Approximate values from a learned model (not calculations):

1. Al3Pd–amorphous Al2O3 interface: ML-DFT (r2SCAN) (remark: a learned potential made the glass; this method failed a lab check) effective work function (EWF) 3.68 eV
2. crystalline TiPtN2–amorphous ZrO2 interface: ML-DFT (r2SCAN) (remark: a learned potential made the glass; this method failed a lab check) effective work function (EWF) 4.07 eV